Estimated by a model fitted to DFT

{"compound": "B1 magnesium oxide", "system": "(C_Mg + Sc_Mg) complex", "method": "ML-predicted HSE06 hybrid DFT", "pairing energy for C_Mg′′ + Sc_Mg^{•} → (C_Mg–Sc_Mg)′ (energy released on pairing) [eV]": 1.63}